Provenance: each value below was estimated by a machine-learned model emulating the named method, and none was calculated or measured. Some random noise has been added.

Q: What is the ML-hybrid DFT (HSE06) pair binding energy for neutral pair from neutral constituents (positive = bound) for a niobium interstitial defect neighboring antimony on the oxygen site in α-SnO (P4/nmm)? A: about 0.5 eV.
System: the Pd interstitial at the boundary between Si (111) and a film of Au (remark: an idealized interface); functional: ML-DFT (r2SCAN); dopant segregation energy: -1.2 eV.
ML-hybrid DFT (HSE06) | a Ti_Ce-Vac_Ce pair in fluorite CeO2 | binding energy of the complex (energy cost of separating the pair) for neutral defects | 2.1 eV
With exchange and correlation described by ML-DFT (r2SCAN), the bulk-to-interface segregation energy for Sb on the Si sublattice at the Si (100) face beneath a layer of LaB₆ (remark: an idealized interface) is -1.48 eV.
For the pair binding energy (isolated defects minus complex) for neutral pair from neutral constituents for the (Br(O)–Pd(La)) defect complex in rhombohedral LaAlO₃ (R-3c, no. 167), the ML-hybrid DFT (HSE06) value is about 3.0 eV.
Method: ML-hybrid DFT (HSE06); property: binding energy (neutral defects, energy released on pairing); structure: Pd on Si's site next to interstitial Sc in diamond cubic Si (Fd-3m); value: 1.9 eV.
The binding energy (positive if they attract) (between neutral defects) obtained with ML-hybrid DFT (HSE06) for the C-N pair (C_{Hf}–N_{O}) in monoclinic hafnia is 0.4 eV.
ML-hybrid DFT (HSE06) pair binding energy for neutral defects (energy cost of separating the pair) for the Niᵢ-As_P complex in zincblende indium phosphide (F-43m, #216): about 0.5 eV.
For a layer of Cu (111) on a substrate of corundum-structured Al₂O₃ (112̄0) with H impurities at 7.5e14 cm⁻² sandwiched between them (remark: this method failed a lab check: a work of adhesion's change between two substrates), the relaxed separation work expected from ML-r²SCAN+rVV10 is about 1.2 J/m^2.
Q: What is the ML-r²SCAN+rVV10 relaxed separation work (lower of the values for leaving the impurity on the film or on the substrate) for RuAl (110) on NaCl (110) with 3.7 B atoms per square nanometre where the two meet (remark: this method failed a lab check: a work of adhesion's change between two substrates)? A: 0.6 J/m^2.
The value we adopt for the ML-DFT (r2SCAN) best-site segregation energy (interface minus semiconductor interior) of an extra Sc atom between lattice sites where Y₂O₃ meets Si (100) (remark: an idealized interface; a learned potential made the glass) is about -3.2 eV.
ML-DFT (r2SCAN) puts the interface segregation energy (referenced to the dopant inside the semiconductor, negative if the best interface site attracts it) for an extra Zn atom between lattice sites at an interface site in the NbPtSi/Si (100) stack (remark: an idealized interface) at -1.5 eV.
